Surrogate-model predictions (not first-principles results)

With ML-r2SCAN on a learned potential's paths, we obtain for migration of the Cr vacancy in A15 IrCr3 (path: the easiest) an activation energy for migration of 1.10 eV.
With ML-r2SCAN+rVV10, without spin-orbit coupling, over all directions, we obtain for PtBAsO6 (P1, No. 1) a conduction-band effective mass of 1.19 m_0.
Calculations on a-Si0.63Y0.31Al0.06O1.25N0.37 with ML-hybrid DFT (HSE06) (remark: a learned potential made the glass) yield an estimated bandgap energy with band tails included of 4.69 eV.
With ML-DFT (r2SCAN), we obtain for Bi12GeO20 (I23, No. 197) an orientation-averaged linear expansion coefficient α(300 K) of 16.2 ppm/°C.
With ML-r2SCAN+U, we obtain for MgNb2Si4O12 (C2) (at 300 K) a lattice thermal conductivity κ_pure of isotopically pure material of 5.9 W/(m K).
Calculations on Gd2SiBr2 (P3m1, No. 156) with ML-r2SCAN+rVV10 yield a conduction-band effective mass of 0.38 m_0.
With ML-r2SCAN+rVV10, we obtain for BaTe3(100)/La2O2S(0001) (remark: this method failed a lab check) a work of interfacial separation of 0.35 J/m^2.
With ML-DFT (r2SCAN), we obtain for Ru3Ir on amorphous HfO2 with 7 O/nm² between them (remark: a learned potential made the glass) an unrelaxed W_sep of 1.96 J/m^2.